{"compound": "monoclinic Na2BaZr2O6", "space_group": "P21", "system": "at a temperature of 300 K", "method": "ML-DFT (r2SCAN)", "lattice thermal conductivity κ_pure of isotopically pure material [W m-1 K-1]": 1.8}
{"compound": "Lu2Sn2O7(110)/InPO4(011) heterointerface", "method": "ML-r²SCAN+rVV10 with HSE06 band edges", "Ev(film) - Ev(substrate) [eV]": 0.5}
{"compound": "K5As3H9C8SCl5", "space_group": "R3", "method": "ML-r²SCAN+rVV10", "electron effective mass m* [m₀]": 2.1}
{"compound": "Ba2TeS", "space_group": "P4/mmm", "method": "ML-DFT (r2SCAN)", "electron effective mass m* [m₀]": 0.4}
{"compound": "K4PtAs2", "space_group": "R-3m", "method": "ML-r²SCAN+rVV10", "estimated E_gap [eV]": 0.3}
{"compound": "a-As67Te33", "method": "ML-r²SCAN+rVV10", "remark": "a learned potential made the glass", "energy of formation [eV/atom]": 0.1}
{"compound": "a-Ga9Sc22Te63S6", "method": "ML-r²SCAN with HSE06's shift", "remark": "a learned potential made the glass; this method failed a lab check", "estimated optical band gap (Tauc) [eV]": 1.0}
{"compound": "LiBiTeSe", "space_group": "Fd-3m", "method": "ML-DFT (r2SCAN)", "high-frequency dielectric constant ε∞": 13}
{"compound": "Rb2P3(111)/Ba4Ta2O9(10-10) heterointerface", "method": "ML-r²SCAN+rVV10 with HSE06 band edges", "Ev(film) - Ev(substrate) [eV]": 2.5}
{"compound": "monoclinic ordered In1.75Ga0.25O3", "space_group": "C2/c", "method": "ML-DFT (r2SCAN)", "mean linear CTE at 300 K [10⁻⁶/K]": 7}
{"compound": "orthorhombic BaCu2CrSe4", "space_group": "I222", "method": "ML-DFT (r2SCAN)", "estimated E_gap [eV]": 0.0}
{"compound": "orthorhombic Ga2GeTe", "space_group": "Pmc21", "method": "ML-r²SCAN+rVV10", "modulus of rigidity (G) [GPa]": 33}
{"compound": "triclinic Cs2BeCl4", "space_group": "P-1", "method": "ML-hybrid DFT (HSE06)", "estimated E_gap [eV]": 6.9}
{"compound": "amorphous Hf0.9Si0.1O1.45N0.36 on AlGaAs2", "method": "ML-r²SCAN with hybrid band edges", "remark": "a learned potential made the glass; this method failed a lab check", "conduction-edge offset (barrier for electrons) [eV]": 1.1}
{"compound": "amorphous Si94Al6 oxynitride with 20% N", "method": "an ML model of a learned potential", "mass density [g/cm^3]": 2.4}
{"compound": "monolayer GaS on Td-WTe2", "method": "ML-r²SCAN+rVV10", "unrelaxed interfacial cleavage energy [J/m2]": 0.2}
{"compound": "V3AuMg", "space_group": "P-1", "method": "ML-DFT (r2SCAN)", "estimated E_gap [eV]": 0.0}
{"compound": "BeGeAs2", "space_group": "I-42d", "system": "(001) surface, from the bulk band edges", "method": "ML-hybrid DFT (HSE06)", "VBM depth below vacuum [eV]": 5.4}
{"compound": "amorphous 63SiO2-25GeO2-12HfO2 (mol%)", "method": "ML-DFT (r2SCAN)", "remark": "a learned potential made the glass", "zero-frequency dielectric constant": 5.1}
{"compound": "Cs3Ba2TiO6", "space_group": "C2/m", "method": "ML-hybrid DFT (HSE06)", "estimated E_gap [eV]": 0.0}
{"compound": "Nb2GaC(0001) on top of HgCdTe2(100) [zincblende (110)]", "method": "ML-r²SCAN+rVV10", "remark": "this method failed a lab check", "ideal work of separation [J/m2]": 2.5}
{"compound": "orthorhombic InAsTe", "space_group": "Pnma", "method": "ML-hybrid DFT (HSE06)", "estimated E_gap [eV]": 0.9}
{"compound": "Mg-terminated cubic perovskite-type KMgF3(001)–Pd(111) interface", "method": "ML-r²SCAN+rVV10 with HSE06 band edges", "n-type SBH [eV]": 5.3}
{"compound": "triclinic Pb2RuTaO6", "space_group": "P-1", "method": "ML-r²SCAN+U", "remark": "without LO-TO splitting", "highest Γ-point phonon frequency [cm⁻¹]": 795}
{"compound": "interface of β-Ga2O3 with β-(AlxIn1−x)2O3 (x = 0.75) on a (001) β-Al0.5In0.25Ga1.25O3 substrate", "method": "an ML model of a dielectric-dependent hybrid+SOC", "remark": "this method failed a lab check", "Ev(first layer) - Ev(second layer) [eV]": 0.3}
{"compound": "monoclinic Mg15WSi16O48", "space_group": "Cm", "method": "ML-DFT (r2SCAN)", "estimated E_gap [eV]": 1.8}
{"compound": "tetragonal BaMnAuP", "space_group": "P4/nmm", "method": "ML-DFT (r2SCAN)", "modulus of rigidity (G) [GPa]": 24}
{"compound": "YNa2BiO4", "space_group": "P-3m1", "method": "ML-DFT (r2SCAN)", "B0 [GPa]": 88}
{"compound": "tetragonal Y2Si31Bi2MoPd2", "space_group": "I41/a", "method": "ML-r²SCAN+rVV10", "direction-averaged phonon thermal conductivity of the isotopically pure crystal at 300 K from the Boltzmann transport equation with r2SCAN [W m-1 K-1]": 3.0}
{"compound": "tetragonal ordered Cs0.4Rb0.6LiZnF4", "space_group": "P4mm", "method": "ML-DFT (r2SCAN)", "enthalpy of formation [eV/atom]": -2.9}
{"compound": "Ga2Se3", "space_group": "Pnma", "system": "(100) surface, from the bulk band edges", "method": "ML-r²SCAN+rVV10", "VBM depth below vacuum [eV]": 5.9}
{"compound": "In2SnTe", "space_group": "I-42d", "method": "ML-r²SCAN+rVV10", "mean linear CTE at 300 K [10⁻⁶/K]": 7}